Estimates, from a fitted model

# ML-estimated static dielectric constant; ML-estimated bulk modulus [GPa]
Dy9Ta4FeGeO27 20.8 172
LiNdSe₂ (R3̄m, No. 166) 18.7 42.0
Ge₀.₈₃Si₀.₁₇O₂ 6.9 59
Ga4Tb2O9 12.3 177
AgCoO1.029S1.029 (P63/mmc) 12.2 107
Na₂Zn₃Ta₂O₉ 13.5 101
DyO₃Zr 17.9 163
Gd6I7 11.3 29.4
BaCuV₁.₉₂Nb₀.₀₈Se₇ 14.4 30.2
Sm₂Pt₂O₇ 13.8 209
NaZnH3 9.5 21.4
Mg₀.₉₄Zn₀.₀₆P₂O₆ 5.5 74
CaHg₂WO₆ 17.9 103
Ba2HoNbCe0.0162Pr0.0018O6.04 39.7 147
CaCo₀.₉₂Al₀.₁₅₅₂Pr₀.₀₀₄₈Si₁.₉₂O₆ 8.4 121
(NH₄)₂S₂O₇ 4.81 19.6
K₂CdH₄S₂O₁₀ 6.7 29.5
Cr2In3Ag5S10 16.4 65
Sr₆Mg₃In₂Ge₆O₂₄ 10.5 95
NdCrSe₃ 20.6 85
AgTa₀.₅₁Nb₀.₄₉O₃ (Pbcm, No. 57) 405 148
EuScS₃ 18.2 77
La3Al6Si2O16 11.8 146
Na₂InH₂Cl₅O 6.2 17.4